Surrogate-model predictions for known or invented materials.

amorphous Sb75Mg25 oxynitride with 30% N by ML-r²SCAN (remark: a learned potential made the glass) -> E_form -1.45 eV/atom
Au3 Pd1 Sr2 (space group Pmm2) by ML-r²SCAN -> bulk modulus B 60 GPa
FrCsBr2F8 (space group R-3) by ML-HSE06+D3 -> predicted bandgap 5.55 eV
Ni1 O4 Zn3 (space group P-43m), temperature: 300 by ML-r²SCAN -> κ_L (avg., isotopically pure, 300 K, r2SCAN-BTE) 36 W m⁻¹ K⁻¹